Machine-learning estimates, not calculations

crystal & space group & case & theory & remark & result \\
\hline
wurtzite AlN & P63mc & Fe on Al's site next to Mn on Al's site & surrogate DFT-HSE06 & - & pair binding energy (positive if bound) for (Fe(Al)–Mn(Al))⁻¹ formed from Fe(Al)⁰ + Mn(Al)⁻¹ 0.29 eV \\
2H-WSe2 & P63/mmc & vacancy of Se next to interstitial vanadium (V, which isn't a vacancy) & estimated DFT-HSE06 & shallow levels aren't counted & charge-state transition level (+1/+2) referenced to the VBM 0.02 eV \\
alpha-aluminum(III) oxide & #167 & C–Sb defect pair (C(O)–Sb(Al)) & ML-DFT-HSE06 & - & pair binding energy (positive if bound) for neutral defects 4.36 eV \\
baddeleyite-type hafnium(IV) oxide & - & Mg–O defect pair (Mg(Hf)–O(i)) & surrogate DFT-HSE06 & - & pair binding energy (positive if bound) for (Mg(Hf)–O(i))⁻⁴ formed from Mg(Hf)⁻² + O(i)⁻² -0.52 eV \\